ML-r2SCAN+rVV10 with HSE06 band edges predicts that calcium chromate (101) [I41/amd] with a Ca3GeO(001) [Imma] overlayer has a valence offset (film less substrate) of 3.9 eV.
ML-r2SCAN+rVV10 with HSE06 band edges gives tin dioxide (100) [P42/mnm] with a RbYS2(10-14) [R-3m] overlayer a valence offset (film less substrate) of 2.4 eV.
ML-r2SCAN+rVV10 with HSE06 band edges gives barium stannate (110) [Pm-3m] with a zinc oxide (10-10) [P63mc] overlayer a valence offset (film less substrate) of 0.7 eV.
ML-r2SCAN+rVV10 with HSE06 band edges predicts that Cu2ZnGeTe4(001) [I-4] with a barium chloride (001) [Pnma] overlayer has a valence offset (film less substrate) of -2.9 eV.
ML-r2SCAN+rVV10 with HSE06 band edges predicts that Pmn21 Ag3PS4(110) on P4/nmm BaHBr(001) has a valence offset (film less substrate) of 0.5 eV.
ML-r2SCAN+rVV10 with HSE06 band edges gives indium oxide (100) [C2/m] with a molybdenum diselenide (0001) [P63/mmc] overlayer a valence offset (film less substrate) of 1.8 eV.
ML-r2SCAN+rVV10 with HSE06 band edges predicts that silicon(100) [Fd-3m] with an Ag2BaSnS4(010) [I222] overlayer has a valence offset (film less substrate) of 0.2 eV.
ML-r2SCAN+rVV10 with HSE06 band edges gives lead iodide (0001) [P63mc] with a potassium magnesium fluoride (110) [Pm-3m] overlayer a valence offset (film less substrate) of -4.0 eV.
ML-r2SCAN+rVV10 with HSE06 band edges gives cesium lead fluoride (100) [Pm-3m] with a beryllium oxide (10-10) [P63mc] overlayer a valence offset (film less substrate) of -2.3 eV.
ML-r2SCAN+rVV10 with HSE06 band edges predicts that boron phosphide (110) [F-43m] with an indium fluoride (01-12) [R-3c] overlayer has a valence offset (film less substrate) of -5.0 eV.
ML-r2SCAN+rVV10 with HSE06 band edges predicts that P63mc ZnO(10-10) on Fm-3m CsF(100) has a valence offset (film less substrate) of 2.5 eV.
ML-r2SCAN+rVV10 with HSE06 band edges gives RbSmO2(0001) [R-3m] with an AlGaN2(010) [Pmc21] [wurtzite (10-10)] overlayer (remark: 4f levels left out) a valence offset (film less substrate) of -2.8 eV.
ML-r2SCAN+rVV10 with HSE06 band edges gives Fm-3m BaTe(100) on I-43m Li3NbO4(100) a valence offset (film less substrate) of 3.1 eV.
ML-r2SCAN+rVV10 with HSE06 band edges predicts that copper tantalum telluride (110) [P-43m] with an yttrium orthoferrite (100) [Pnma] overlayer has a valence offset (film less substrate) of -2.2 eV.
ML-r2SCAN+rVV10 with HSE06 band edges predicts that Cu2HgSiS4(110) [Pmn21] with a ruthenium monosilicide (100) [P213] overlayer has a valence offset (film less substrate) of 0.6 eV.
ML-r2SCAN+rVV10 with HSE06 band edges predicts that Pm-3m SrMnO3(110) on R-3m NaNdTe2(10-14) (remark: 4f levels left out) has a valence offset (film less substrate) of -1.8 eV.
ML-r2SCAN+rVV10 with HSE06 band edges gives P-4m2 CdZnTe2(100) [zincblende (110)] on Pmn21 Ag3PS4(100) a valence offset (film less substrate) of 0.8 eV.
ML-r2SCAN+rVV10 with HSE06 band edges gives Pbca HfO2(010) on Ibam Ba2ZnSb2(010) a valence offset (film less substrate) of -4.4 eV.
ML-r2SCAN+rVV10 with HSE06 band edges predicts that germanium telluride (110) [Fm-3m] with a cesium zirconium chloride (110) [Fm-3m] overlayer has a valence offset (film less substrate) of -3.8 eV.
ML-r2SCAN+rVV10 with HSE06 band edges gives gallium arsenide (110) [F-43m] with a bismuth oxyselenide (112) [I4/mmm] overlayer a valence offset (film less substrate) of -0.9 eV.
ML-r2SCAN+rVV10 with HSE06 band edges predicts that ZrCoBi(110) [F-43m] with a copper scandium oxide (11-20) [P63/mmc] overlayer has a valence offset (film less substrate) of -1.5 eV.
ML-r2SCAN+rVV10 with HSE06 band edges predicts that platinum(II) sulfide (112) [P42/mmc] with a magnesium chloride (0001) [P-3m1] overlayer, fit 2 has a valence offset (film less substrate) of -3.5 eV.
ML-r2SCAN+rVV10 with HSE06 band edges gives germanium selenide (100) [Pnma] with an AgScO2(0001) [R-3m] overlayer a valence offset (film less substrate) of -0.1 eV.
ML-r2SCAN+rVV10 with HSE06 band edges gives lanthanum gallate (100) [Pnma] with a boron(01-12) [R-3m] overlayer a valence offset (film less substrate) of 3.8 eV.